Surrogate-model predictions

| Crystal | System | Method | Remark | CBM-referenced depth of ε(+8/+7) [eV] |
|---|---|---|---|---|
| polar orthorhombic HfO2 | complex of a C_O substitution and a cobalt interstitial | estimated HSE06 | shallow levels aren't counted | 4.3 |